Crystal  Space group  System  Functional  Energy of formation [eV]
In5Bi5Te5RhS5  Pbam, orthorhombic  neutral S vacancy, S-rich  ML-r2SCAN  1.75